La2Pd17 (space group R-3m), (10-10) surface; ML-DFT (r2SCAN); surface formation energy: 1.5 J m⁻²
Li2HgGeSe4 (space group Pmn21), (230) surface; ML-r2SCAN+rVV10; surface formation energy: 0.3 J m⁻²
Ba4PtSBr2 (space group P2/m), (001) surface; ML-r2SCAN+rVV10; surface formation energy: 0.4 J m⁻²
CoTa9O15 (space group P-1), (10-1) surface; ML-r2SCAN+rVV10; surface formation energy: 1.3 J m⁻²